# Machine-learning estimates for possibly hypothetical materials

| crystal | functional | result |
|---|---|---|
| AlSb/InAs0.1875P0.8125 on InP(110) | ML-HSE06+SOC | estimated E$_g$(AlSb) 0.85 eV |
| interface of GaAsSb (Sb fraction 0.3125) with Al$_{0.625}$Ga$_{0.375}$P$_{0.25}$Sb$_{0.75}$ on a (001) InP substrate | ML-HSE06+SOC | estimated E$_g$(GaAs$_{0.6875}$Sb$_{0.3125}$) 0.61 eV |
| interface of InGaAs (In fraction 0.8125) with InGaAs (In fraction 0.875) on a (110) GaSb substrate | ML-HSE06+SOC | estimated E$_g$(In$_{0.8125}$Ga$_{0.1875}$As) 0.221 eV |
| interface of AlGaSb (Al fraction 0.25) with In$_{0.6875}$Al$_{0.3125}$As$_{0.5625}$P$_{0.4375}$ on a (001) Al$_{0.125}$Ga$_{0.875}$As substrate | ML-HSE06+SOC | estimated E$_g$(Al$_{0.25}$Ga$_{0.75}$Sb) 0.535 eV |
| interface of AlAs with Al$_{0.9375}$Ga$_{0.0625}$As$_{0.5625}$P$_{0.4375}$ on a (110) GaAs substrate | ML-HSE06+SOC | estimated E$_g$(AlAs) 1.97 eV |
| GaAs0.1875Sb0.8125/In0.1875Al0.8125As on InP(001) | ML-HSE06+SOC | estimated E$_g$(GaAs$_{0.1875}$Sb$_{0.8125}$) 0.64 eV |
| interface of InAlP (In fraction 0.3125) with In$_{0.3125}$Al$_{0.3125}$Ga$_{0.375}$P on a (001) GaAs substrate | ML-HSE06+SOC | estimated E$_g$(In$_{0.3125}$Al$_{0.6875}$P) 2.10 eV |
| interface of MgSSe (Se fraction 0.8125) with In$_{0.0625}$Ga$_{0.9375}$As$_{0.3125}$Sb$_{0.6875}$ on a (001) Hg$_{0.5625}$Mg$_{0.4375}$S substrate | ML-HSE06+SOC | estimated E$_g$(MgS$_{0.1875}$Se$_{0.8125}$) 3.70 eV |